Neural-network predictions for materials that may not exist (not first-principles results):

According to ML-r2SCAN+rVV10 with HSE06 band edges, P-31m BaSb2O6(10-11) on R-3 ZnPdF6(01-12) has a valence offset (film less substrate) of 1.3 eV.